# Approximate values from a learned model for possibly hypothetical materials (not first-principles results)

When AgMg(110) on NaF(110) (rock salt structure) is calculated with ML-r2SCAN+rVV10 with HSE06 band edges, the n-SBH is 2.0 eV.